Estimates, from a fitted model

Columns: ML-estimated second-order elastic constant C11 [GPa]; ML-estimated polycrystalline shear modulus [GPa]; ML-estimated average volume per atom [Å³]; ML-estimated enthalpy of formation from the elements [eV atom⁻¹]
BiTeF (P63/mmc, no. 194), 90 14 25.4 -1.13
Fe1.14V0.86O3, 240 54 10.54 -2.05
GaCo2As3, 220 68 15.59 -0.32
FeCu3, 160 51 11.95 0.08
F12Sm2Sn3, 66 21 15.74 -3.23
CaTaF7, 76 23 14.34 -3.70
V2Te, 150 42 17.56 -0.31
LiNbIr (Im-3m, no. 229), 250 64 15.22 -0.37